{"formula": "Co2NiSi", "sg": "P4/mmm, no. 123", "xc": "ML-DFT (r2SCAN)", "energetic preference for ferromagnetism over the lowest-lying alternative ordering [meV per magnetic atom]": 19}
{"formula": "CoAlAsO5", "sg": "Pnma, no. 62", "xc": "ML-r²SCAN+U", "energetic preference for ferromagnetism over the lowest-lying alternative ordering [meV per magnetic atom]": -4}
{"formula": "ReCd16Sn8Ge7As32", "sg": "P-4, no. 81", "xc": "ML-DFT (r2SCAN)", "energetic preference for ferromagnetism over the lowest-lying alternative ordering [meV per magnetic atom]": -3}
{"formula": "BaCa2V2MoAs2O12", "sg": "C2/m, no. 12", "xc": "ML-r²SCAN+U", "energetic preference for ferromagnetism over the lowest-lying alternative ordering [meV per magnetic atom]": -17}
{"formula": "Ba2Tb2Mn4O11", "sg": "P-3m1, no. 164", "xc": "ML-r²SCANh", "remark": "4f moments left out", "energetic preference for ferromagnetism over the lowest-lying alternative ordering [meV per magnetic atom]": -63}
{"formula": "Mn3Fe3Si6B4", "sg": "P2_1, no. 4", "xc": "ML-DFT (r2SCAN)", "energetic preference for ferromagnetism over the lowest-lying alternative ordering [meV per magnetic atom]": 1}
{"formula": "ScSm2Gd5N8", "sg": "I4/mmm, no. 139", "xc": "ML-DFT (r2SCAN)", "remark": "4f moments left out", "energetic preference for ferromagnetism over the lowest-lying alternative ordering [meV per magnetic atom]": 3}
{"formula": "Y5NiRh4H30", "sg": "C2/m, no. 12", "xc": "ML-DFT (r2SCAN)", "energetic preference for ferromagnetism over the lowest-lying alternative ordering [meV per magnetic atom]": -4}